ML-DFT (r2SCAN) predicts that NaPSeO5 (space group P-1) has a shear modulus μ of 23.0 GPa.
ML-r²SCAN+U gives InBiCo6B8O24 (space group P2) a shear modulus μ of 109 GPa.
ML-DFT (r2SCAN) predicts that RbNa(OH)2 (space group I4/mcm) has a shear modulus μ of 16.0 GPa.
ML-DFT (r2SCAN) gives Fe18Ga15Al10Nb5Mn12 (space group P2/m) a shear modulus μ of 73 GPa.
ML-DFT (r2SCAN) predicts that TaNdNaKO5 (space group C2/c) has a shear modulus μ of 37.8 GPa.
ML-DFT (r2SCAN) predicts that CrZr4 (space group I4/m) has a shear modulus μ of 32.5 GPa.
ML-r²SCAN+U predicts that MnSr3GeO7 (space group I4mm) has a shear modulus μ of 92 GPa.
ML-r²SCAN+U predicts that Cr3Na2KO6 (space group R-3m) has a shear modulus μ of 82 GPa.
ML-DFT (r2SCAN) predicts that La4ZrMn2Sb (space group Pmc21) has a shear modulus μ of 21.3 GPa.
ML-DFT (r2SCAN) gives Ni4Rh4Pt (space group I4/mmm) a shear modulus μ of 107 GPa.
ML-DFT (r2SCAN) gives Sr2Pd2Al (space group C2/c) a shear modulus μ of 25.1 GPa.
ML-DFT (r2SCAN) predicts that Zn4Ag2Pd3 (space group C2/m) has a shear modulus μ of 37.0 GPa.